Estimates, from a fitted model

For each compound: ML-estimated Debye temperature Θ_D [K]; ML-estimated thermal conductivity k [W m⁻¹ K⁻¹]
LiNb2PS10 248, 1.8
ErNi6Ge6 391, 15
La6Gd3Al6Pd15Pt4 212, 13
LiLa2NbN6 407, 3.2
P7Ti3 619, 10
Mn2.98In0.02P 425, 3.8
GaNiAs5S2O13 306, 1.8
LuCd2Cu2C2O4 281, 2.2
AgGa(PO)4 315, 2.6
Au1.7Pd0.3Pb0.951 138, 16
MgZn2P2 388, 3.6
Tm0.87Au0.13Nb2 220, 11
SNiH 338, 11
AlNiO3 705, 9
YSi6 504, 13
AgIn0.75Ga0.25Te2 163, 1.1